Estimates for ideal, clean interfaces

formula & method & remark & result \\
\hline
TaP(101) (I4$_1$md) on top of Cu(100) (Fm-3m) & ML-estimated r2SCAN+rVV10 & - & interface separation energy 3.19 J m⁻² \\
Fm-3m Ca(111) on Cmc21 Cs2S3(110) & ML-estimated r2SCAN+rVV10 & this method failed a lab check: work of separation & interface separation energy 1.22 J m⁻² \\
RuAl(110)–SnO2-terminated cubic perovskite-type BaSnO$_3$(001) interface & ML-estimated r2SCAN+rVV10 & this method failed a lab check: a work of adhesion's change between two substrates & work of interfacial separation per unit area 2.18 J m⁻² \\
Ga(010)–Sc-terminated aluminium diboride-type ScB$_2$(11−21) interface & ML-estimated r2SCAN+rVV10 & this method has passed no lab check, and failed one on pairs that react & work of interfacial separation per unit area 2.48 J m⁻² \\
P63/mmc Ti(0001) on Pm-3m NdB6(111) & ML-estimated r2SCAN+rVV10 & - & interface separation energy 3.94 J m⁻² \\
LaSe(100) (Fm-3m) on top of Pd(100) (Fm-3m) & ML-estimated r2SCAN+rVV10 & - & interface separation energy 3.05 J m⁻² \\
RaF$_2$(111) (Fm-3m) on top of PbTi$_3$O$_7$(001) (P2$_1$/m) & ML-estimated r2SCAN+rVV10 & - & interface separation energy 1.72 J m⁻² \\
VB(001) (Cmcm) on top of Pd(111) (Fm-3m) & ML-estimated r2SCAN+rVV10 & - & interface separation energy 4.91 J m⁻² \\
Hf(0001)–zircon-type ZrSiO$_4$(100) interface & ML-estimated r2SCAN+rVV10 & this method failed a lab check: a work of adhesion's change between two substrates & work of interfacial separation per unit area 1.83 J m⁻² \\
YGe(001) (Cmcm) on top of MgAl$_2$C$_2$(10-11) (P-3m1) & ML-estimated r2SCAN+rVV10 & this method failed a lab check: work of separation & interface separation energy 1.23 J m⁻² \\
NiAs(10-10) (P6$_3$/mmc) on top of MoSi$_2$(001) (I4/mmm) & ML-estimated r2SCAN+rVV10 & - & interface separation energy 1.81 J m⁻² \\
Ag(111) (Fm-3m) on top of SrBi$_2$O$_4$(100) (C2/m) & ML-estimated r2SCAN+rVV10 & this method failed a lab check: work of separation & interface separation energy 0.56 J m⁻² \\
Zr$_2$Ni(101) (I4/mcm) on top of TbTe(100) (Fm-3m) & ML-estimated r2SCAN+rVV10 & - & interface separation energy 1.8 J m⁻² \\
Nb$_5$Se$_4$(110) (I4/m) on top of YGa$_2$(10-11) (P6/mmm) & ML-estimated r2SCAN+rVV10 & - & interface separation energy 1.31 J m⁻² \\
Cu$_3$Au(100) (Pm-3m) on top of Hf$_2$Si(211) (I4/mcm) & ML-estimated r2SCAN+rVV10 & - & interface separation energy 3.72 J m⁻² \\
HfN(100) (Fm-3m) on top of V(100) (Im-3m) & ML-estimated r2SCAN+rVV10 & - & interface separation energy 3.31 J m⁻² \\
Nb$_2$AlC(10-10) (P6$_3$/mmc) on top of ScPtSb(110) (F-43m) & ML-estimated r2SCAN+rVV10 & this method failed a lab check: work of separation & interface separation energy 1.89 J m⁻² \\
TaB(010) (Cmcm) on top of La$_{10}$Si$_8$O$_3$(10-10) (P6/mmm) & ML-estimated r2SCAN+rVV10 & - & interface separation energy 3.42 J m⁻² \\
BN(0001) (P6$_3$/mmc) on top of Ag$_2$BaS$_2$(0001) (P-3m1) & ML-estimated r2SCAN+rVV10 & - & interface separation energy 0.44 J m⁻² \\
TbAs(100) (Fm-3m) on top of InP(100) (F-43m) & ML-estimated r2SCAN+rVV10 & this method failed a lab check: work of separation & interface separation energy 1.19 J m⁻² \\
Pnma HfSi(001) on I41/a SrWO4(101) & ML-estimated r2SCAN+rVV10 & this method failed a lab check: work of separation & interface separation energy 0.94 J m⁻² \\
OsAs$_2$(010) (Pnnm) on top of BaI$_2$(001) (Pnma) & ML-estimated r2SCAN+rVV10 & - & interface separation energy 0.51 J m⁻² \\
Fd-3m Bi2Ir2O7(100) on Cmc21 K2Se3(010) & ML-estimated r2SCAN+rVV10 & this method failed a lab check: work of separation & interface separation energy 1.18 J m⁻² \\
P-3m1 Ba5Ta4O15(0001) on I-42m Cu2CdGeSe4(103) & ML-estimated r2SCAN+rVV10 & - & interface separation energy 0.42 J m⁻² \\